A machine-learned model estimated all of the following values to approximate the stated functional; they are not calculations or measurements. Some random noise has been added.

Surrogate r²SCAN puts the segregation energy (final minus initial energy as the dopant leaves the semiconductor interior for the best interface site) for the B_Si substitutional defect at the interface between IrGa and SiGe(110) (remark: an idealized interface) at -0.2 eV.
Question: For the Si_Ge substitutional defect where Mg meets Ge(001) (remark: an idealized interface), what is the segregation energy (energy change on moving the dopant from inside the semiconductor to its most stable interface site) in surrogate r²SCAN? Answer: 0.2 eV.
Applied to an interstitial B atom at the interface between a-SiO2 and Si(001) (remark: an idealized interface; a learned potential made the glass), surrogate r²SCAN gives the segregation energy (energy change on moving the dopant from inside the semiconductor to its most stable interface site) as -1.9 eV.
Within the surrogate r²SCAN approximation, the solute segregation energy (energy with the dopant at its preferred interface site less that with it in the semiconductor) for one Pd atom in an interstitial position in the interfacial region of YSi (CrB type)/Ge(110) (remark: an idealized interface) takes the value -1.7 eV.
What does surrogate r²SCAN give for the interfacial segregation energy (energy at the preferred interface site, taking the semiconductor interior as zero) of the Te-on-Si substitution at the interface of SiGe(001) with an overlayer of Sr (remark: an idealized interface)? about -5.12 eV.
In the case of interstitial H at an interface site in the Ni3Sb (relaxed from COD 1537947)/Si(111) stack (remark: an idealized interface), the segregation energy (negative when the best interface site is more stable than a site inside the semiconductor) from surrogate r²SCAN is -0.76 eV.
Note on a single Ta interstitial in the interfacial region of CaSi/Ge(110) (remark: an idealized interface): interface segregation energy (referenced to the dopant inside the semiconductor, negative if the best interface site attracts it) with surrogate r²SCAN is -1.26 eV.
As for the Cl interstitial at an interface site in the Ti2Cu3 (relaxed from COD 1525232)/Si(110) stack (remark: an idealized interface), the energy of segregation (dopant at the optimal interface site minus dopant in the semiconductor) with surrogate r²SCAN comes out at -4.0 eV.
In surrogate r²SCAN, the interface segregation energy (referenced to the dopant inside the semiconductor, negative if the best interface site attracts it) associated with Be on a host lattice site at an interface site in the a-Tm0.7Al0.3O0.91N0.39/SiGe3(001) stack (remark: an idealized interface; a learned potential made the glass) is -0.2 eV.
When an interface between Pt2Ga3 and Si(111) containing Zn substituting for Si (remark: an idealized interface) is treated with surrogate r²SCAN, the segregation energy per atom (most stable interface position minus a position inside the semiconductor) is -2.1 eV.
Question: For the Bi-on-Si substitution at the interface of Si(001) with an overlayer of ZrAg (remark: an idealized interface), what is the bulk-to-interface transfer energy (dopant energy at the best interface site minus that in the semiconductor) in surrogate r²SCAN? Answer: about -1.2 eV.
Question: For Ag at an interstitial site sitting between the Hf2Pd (relaxed from COD 1522586) film and the Si(001) surface (remark: an idealized interface), what is the segregation energy (dopant energy at the best interface site minus that inside the semiconductor) in surrogate r²SCAN? Answer: -2.6 eV.
Evaluating the segregation energy (dopant energy at the best interface site minus that inside the semiconductor) for an interface between CuSe2 (relaxed from COD 4105298) and Si(001) containing In on the Si sublattice (remark: an idealized interface) with surrogate r²SCAN gives about -1.6 eV.
The entry for one Zn atom in place of a host Si atom where PdSi meets Si(110) (remark: an idealized interface) records the surrogate r²SCAN best-site segregation energy (interface minus semiconductor interior) as -2.2 eV.
The value we adopt for the surrogate r²SCAN segregation energy per dopant atom of W5Si3 on Si(111) with the Fe_i defect at the interface (remark: an idealized interface) is -2.7 eV.
With exchange and correlation described by surrogate r²SCAN, the best-site segregation energy (interface minus semiconductor interior) for a single Au interstitial at the junction of VGe2 (CrSi2 type) and Si(110) (remark: an idealized interface) is -2.8 eV.
As for Se on the Ge sublattice at the interface of Ge(111) with an overlayer of RhO2 (remark: an idealized interface), the segregation energy with surrogate r²SCAN comes out at about -2.6 eV.
